Estimated by a model fitted to DFT

{"compound": "hexagonal MoN(101̄1)/tetragonal TiAlN₂(001) [rock salt (100)] junction", "method": "surrogate r2SCAN+rVV10", "ideal work of separation [J/m2]": 3.05}
{"compound": "rhombohedral La₂GeI₂(0001)/cubic Mg₂Ge(111) junction", "method": "surrogate r2SCAN+rVV10", "ideal work of separation [J/m2]": 0.44}
{"compound": "hexagonal ZrTe(112̄0)/hexagonal Ti(101̄1) junction", "method": "surrogate r2SCAN+rVV10", "ideal work of separation [J/m2]": 2.51}
{"compound": "Pm-3m TbZn(110) on Immm Nb3B4(101)", "method": "surrogate r2SCAN+rVV10", "ideal work of separation [J/m2]": 3.45}
{"compound": "orthorhombic Ti₆Ge₅(011)/hexagonal GaS(0001) junction", "method": "surrogate r2SCAN+rVV10", "remark": "this method failed a lab check: work of separation", "ideal work of separation [J/m2]": 0.92}
{"compound": "Fm-3m SrS(100) on Pnma TlF3(010)", "method": "surrogate r2SCAN+rVV10", "ideal work of separation [J/m2]": 1.14}
{"compound": "trigonal Ni₂In₃(0001)/cubic BN(110) junction", "method": "surrogate r2SCAN+rVV10", "remark": "this method failed a lab check: work of separation", "ideal work of separation [J/m2]": 0.86}
{"compound": "cubic Ni₃Si(100)/hexagonal V₂AlC(0001) junction", "method": "surrogate r2SCAN+rVV10", "ideal work of separation [J/m2]": 5.95}
{"compound": "Fm-3m Co2FeGa(111) on P-6m2 TaN(11-20)", "method": "surrogate r2SCAN+rVV10", "ideal work of separation [J/m2]": 4.66}
{"compound": "orthorhombic YF₃(101)/rhombohedral RbLuO₂(101̄4) junction", "method": "surrogate r2SCAN+rVV10", "ideal work of separation [J/m2]": 0.81}
{"compound": "orthorhombic ScAlN₂(010) [wurtzite (10-10)]/orthorhombic RuAl₂(001) junction", "method": "surrogate r2SCAN+rVV10", "ideal work of separation [J/m2]": 2.23}
{"compound": "hexagonal Pt₂Ge(112̄1)/TaN(112̄0) [P6̄m2] junction", "method": "surrogate r2SCAN+rVV10", "ideal work of separation [J/m2]": 3.51}
{"compound": "cubic FeNi₃(110)/orthorhombic MgSiN₂(010) junction", "method": "surrogate r2SCAN+rVV10", "remark": "this method failed a lab check: work of separation", "ideal work of separation [J/m2]": 2.17}
{"compound": "Cu(111)/Sn-terminated Zr₂SnC(0001) (211 MAX type) interface", "method": "surrogate r2SCAN+rVV10", "remark": "this method has passed no lab check, and failed one on pairs that react", "ideal work of separation [J/m2]": 2.67}
{"compound": "orthorhombic Pt₃Ge₂(100)/trigonal HfTe₂(0001) junction", "method": "surrogate r2SCAN+rVV10", "ideal work of separation [J/m2]": 1.07}
{"compound": "cubic LaPb₃(110)/hexagonal TiB₂(101̄1) junction", "method": "surrogate r2SCAN+rVV10", "ideal work of separation [J/m2]": 1.84}
{"compound": "cubic ScAl₃(100)/cubic Nb₃Ge(100) junction", "method": "surrogate r2SCAN+rVV10", "ideal work of separation [J/m2]": 3.55}
{"compound": "tetragonal FeGa₃(101)/monoclinic BaBiO₃(111) junction", "method": "surrogate r2SCAN+rVV10", "ideal work of separation [J/m2]": 2.56}
{"compound": "Im-3m V(100) on Fd-3m C(100)", "method": "surrogate r2SCAN+rVV10", "remark": "this method failed a lab check: work of separation", "ideal work of separation [J/m2]": 5.06}
{"compound": "orthorhombic CrB₄(101)/tetragonal CuBSe₂(101) junction", "method": "surrogate r2SCAN+rVV10", "remark": "this method failed a lab check: work of separation", "ideal work of separation [J/m2]": 1.76}
{"compound": "P4/mmm FeNi(001) on R-3c Al2O3(01-12)", "method": "surrogate r2SCAN+rVV10", "remark": "this method failed a lab check: work of separation", "ideal work of separation [J/m2]": 1.68}
{"compound": "hexagonal Ti₅Si₃(101̄0)/cubic Cu(110) junction", "method": "surrogate r2SCAN+rVV10", "ideal work of separation [J/m2]": 3.74}
{"compound": "orthorhombic Ni₂Ge(100)/cubic Fe(100) junction", "method": "surrogate r2SCAN+rVV10", "ideal work of separation [J/m2]": 3.32}
{"compound": "hexagonal Pm(0001)/cubic V₃Sn(111) junction", "method": "surrogate r2SCAN+rVV10", "ideal work of separation [J/m2]": 3.22}